Estimated by a model fitted to DFT

{"formula": "zinc-blende GaP", "sg": "F-43m", "case": "C on P's site next to interstitial F", "xc": "ML-HSE", "binding energy (positive if they attract) (Fermi level at mid-gap) [eV]": -0.3}
{"formula": "monoclinic hafnium zirconate (HfZrO₄)", "sg": "Pc", "case": "hydrogen–magnesium defect pair (Hᵢ–Mg_Zr), ordered mixed crystal", "xc": "estimated HSE", "binding energy (positive if they attract) (between neutral defects) [eV]": 4.73}
{"formula": "wurtzite gallium mononitride", "sg": "P6₃mc", "case": "nickel–rhenium defect pair (Niᵢ–Re_Ga)", "xc": "surrogate HSE", "binding energy (positive if they attract) (Re_Ga(-1) + Ni_i(0) → Re_Ga–Ni_i(-1)) [eV]": 0.81}
{"formula": "B4 zinc monoxide", "case": "manganese–lithium defect pair (Mnᵢ–Liᵢ)", "xc": "ML-predicted HSE", "binding energy (positive if they attract) (Li_i(+1) + Mn_i(0) + e⁻ → Li_i–Mn_i(0)) [eV]": 0.27}
{"formula": "alpha-germanium", "case": "chromium–vacancy defect pair (Crᵢ–V_Ge)", "xc": "surrogate HSE", "binding energy (positive if they attract) (v_Ge(-3) + Cr_i(+1) → v_Ge–Cr_i(-2)) [eV]": 2.58}
{"formula": "monoclinic hafnium(IV) oxide", "sg": "P2₁/c", "case": "nitrogen–rhenium defect pair (Nᵢ–Re_Hf)", "xc": "estimated HSE", "binding energy (positive if they attract) (Fermi level at mid-gap) [eV]": 0.94}
{"formula": "zinc blende gallium monoarsenide", "sg": "F4̄3m", "case": "sodium–gallium defect pair (Na_Ga–Ga_As)", "xc": "ML-estimated HSE", "binding energy (positive if they attract) (Ga_As(0) + Na_Ga(-1) → Ga_As–Na_Ga(-1)) [eV]": 1.09}
{"formula": "wurtzite aluminium nitride", "case": "nitrogen–hydrogen defect pair (Nᵢ–Hᵢ)", "xc": "ML-HSE", "binding energy (positive if they attract) (H_i(+1) + N_i(0) → H_i–N_i(+1)) [eV]": 1.19}
{"formula": "cubic BAs", "sg": "F-43m", "case": "Hf on B's site next to Si on As's site", "xc": "ML-predicted HSE", "binding energy (positive if they attract) (Hf_B(+1) + Si_As(-1) → Hf_B–Si_As(0)) [eV]": 0.59}
{"formula": "cubic carbon (C)", "sg": "Fd3̄m", "case": "sodium–hydrogen defect pair (Naᵢ–Hᵢ)", "xc": "ML-HSE", "binding energy (positive if they attract) (H_i(0) + Na_i(+1) → H_i–Na_i(+1)) [eV]": 0.48}
{"formula": "diamond cubic elemental silicon", "case": "nitrogen–beryllium defect pair (N_Si–Be_Si)", "xc": "ML-HSE", "binding energy (positive if they attract) (Be_Si(-2) + N_Si(+1) → Be_Si–N_Si(-1)) [eV]": 1.7}
{"formula": "rhombohedral lanthanum aluminium oxide", "case": "oxygen–sodium defect pair (Oᵢ–Na_Al)", "xc": "ML-estimated HSE", "binding energy (positive if they attract) (between neutral defects) [eV]": 1.2}
{"formula": "2H-tungsten(IV) selenide", "case": "cobalt–molybdenum defect pair (Coᵢ–Mo_W)", "xc": "ML-HSE", "binding energy (positive if they attract) (Mo_W(0) + Co_i(0) → Mo_W–Co_i(0)) [eV]": -0.09}
{"formula": "rutile tin(IV) oxide", "case": "vacancy–boron defect pair (V_Sn–B_Sn)", "xc": "surrogate HSE", "binding energy (positive if they attract) (B_Sn(-1) + v_Sn(-1) → B_Sn–v_Sn(-2)) [eV]": 0.76}
{"formula": "bixbyite diindium trioxide", "case": "copper–niobium defect pair (Cuᵢ–Nb_In)", "xc": "surrogate HSE", "binding energy (positive if they attract) (Nb_In(+2) + Cu_i(+1) + e⁻ → Nb_In–Cu_i(+2)) [eV]": -0.33}
{"formula": "zinc-blende SiGe", "sg": "F-43m", "case": "Mg on Ge's site next to Pd on Ge's site, an ordered alloy", "xc": "ML-HSE", "binding energy (positive if they attract) (between neutral defects) [eV]": 0.81}
{"formula": "CuAu-I ordered InGaAs2", "sg": "P-4m2", "case": "I on As's site next to interstitial Co, an ordered alloy", "xc": "ML-HSE", "binding energy (positive if they attract) (I_As(+2) + Co_i(+1) → I_As–Co_i(+3)) [eV]": -0.66}
{"formula": "4H-SiC", "sg": "P63mc", "case": "Cl on C's site next to N on C's site", "xc": "surrogate HSE", "binding energy (positive if they attract) (Cl_C(+2) + N_C(+1) → Cl_C–N_C(+3)) [eV]": -0.68}
{"formula": "zircon-type hafnium(IV) silicate", "case": "rhenium–potassium defect pair (Re_Si–K_Hf)", "xc": "surrogate HSE", "binding energy (positive if they attract) (Fermi level at the valence band's top) [eV]": -0.62}
{"formula": "2H-WS2", "sg": "P63/mmc", "case": "B on W's site next to Si on W's site", "xc": "estimated HSE", "binding energy (positive if they attract) (B_W(0) + Si_W(0) → B_W–Si_W(0)) [eV]": 0.56}
{"formula": "InGaZnO4", "sg": "P2/m", "case": "As on Ga's site next to Se on O's site, an ordered alloy", "xc": "estimated HSE", "binding energy (positive if they attract) (As_Ga(+2) + Se_O(+2) → As_Ga–Se_O(+4)) [eV]": -1.22}
{"formula": "alpha-quartz silicon(IV) oxide", "case": "phosphorus–niobium defect pair (P_Si–Nb_Si)", "xc": "ML-estimated HSE", "binding energy (positive if they attract) (Fermi level at mid-gap) [eV]": -0.18}
{"formula": "hexagonal lanthanum sesquioxide", "case": "vacancy–scandium defect pair (V_O–Sc_La)", "xc": "ML-predicted HSE", "binding energy (positive if they attract) (between neutral defects) [eV]": 0.12}
{"formula": "β-gallium sesquioxide", "sg": "C2/m", "case": "germanium–carbon defect pair (Ge_Ga–C_Ga)", "xc": "estimated HSE", "binding energy (positive if they attract) (C_Ga(+2) + Ge_Ga(+1) → C_Ga–Ge_Ga(+3)) [eV]": -0.38}
{"formula": "beta-trisilicon tetranitride", "sg": "P6₃/m", "case": "phosphorus–potassium defect pair (P_Si–K_Si)", "xc": "ML-HSE", "binding energy (positive if they attract) (K_Si(-3) + P_Si(+1) → K_Si–P_Si(-2)) [eV]": 2.3}
{"formula": "alpha-Al2O3", "sg": "R-3c", "case": "S on O's site next to interstitial Be", "xc": "ML-estimated HSE", "binding energy (positive if they attract) (Fermi level at mid-gap) [eV]": 0.35}
{"formula": "α-quartz GeO2", "sg": "P3121", "case": "Hf on Ge's site next to Nb on Ge's site", "xc": "ML-predicted HSE", "binding energy (positive if they attract) (Fermi level at the host's own trapped hole's level) [eV]": 0.03}
{"formula": "tetragonal strontium titanium trioxide", "case": "zinc–beryllium defect pair (Zn_Sr–Be_Sr)", "xc": "ML-HSE", "binding energy (positive if they attract) (Be_Sr(+1) + Zn_Sr(0) → Be_Sr–Zn_Sr(+1)) [eV]": 0.21}
{"formula": "Cu2O", "sg": "Pn-3m", "case": "interstitial Cl next to interstitial Cr", "xc": "ML-estimated HSE", "binding energy (positive if they attract) (between neutral defects) [eV]": 1.68}
{"formula": "zinc-blende InP", "sg": "F-43m", "case": "O on P's site next to a vacancy of P", "xc": "ML-HSE", "binding energy (positive if they attract) (between neutral defects) [eV]": 1.03}
{"formula": "orthorhombic disilicon dinitride oxide (Si₂N₂O)", "sg": "Cmc2₁", "case": "hafnium–carbon defect pair (Hf_Si–C_Si)", "xc": "ML-predicted HSE", "binding energy (positive if they attract) (C_Si(0) + Hf_Si(0) → C_Si–Hf_Si(0)) [eV]": 0.64}
{"formula": "zircon-type ZrSiO₄", "case": "tin–rhenium defect pair (Sn_Zr–Re_Zr)", "xc": "ML-predicted HSE", "binding energy (positive if they attract) (Fermi level at the valence band's top) [eV]": -0.25}